Learned estimates of DFT results for materials that may not exist.

## Tl3La8Ge7Te9 in Cm, (001) surface
ML-r2SCAN results
surface energy: 0.2 J/m²